Machine-learning estimates, not calculations

crystal  symmetry  case  functional  remark  result
monoclinic HfO2  P21/c  Sn on Hf's site next to interstitial vanadium (V, which isn't a vacancy)  ML-estimated HSE  -  binding energy (positive if they attract) (Fermi level at the host's own trapped hole's level) 0.24 eV
2H-WSe2  P63/mmc  interstitial Cr next to interstitial Li  ML-HSE  shallow levels aren't counted  transition level above valence band (+1/0) 1.12 eV
4H-silicon carbide  P6_3mc, no. 186  Mn diffusing interstitially, q=0  ML-HSE  -  migration barrier 2.46 eV
zinc-blende boron arsenide  F-43m, no. 216  Te diffusing interstitially, q=-2  estimated r²SCAN  -  migration barrier 1.73 eV